| crystal | functional | remark | result |
|---|---|---|---|
| amorphous Si–Al–La–O (20.8 at.% Si, 13.3 at.% Al, 1.8 at.% La and 64.2 at.% O) | ML-r2SCAN | a learned potential made the glass | estimated band gap including tail states 4.4 eV |
| Al dissolved in Mo at 800 K | ML-r2SCAN | - | ΔG_seg at grain boundaries -0.2 eV |
| Ca₃V₂O₈(100) [C2/m]/PbTiO₃(100) [P4mm] stack | ML-r2SCAN+rVV10 with HSE06 band edges | - | valence band step from PbTiO₃ to Ca₃V₂O₈ -1.2 eV |
| BaI₂(001) [Pnma]/HoHg(111) [Pm3̄m] interface | ML-r2SCAN+rVV10 | this method failed a lab check | work of separation 0.9 J m⁻² |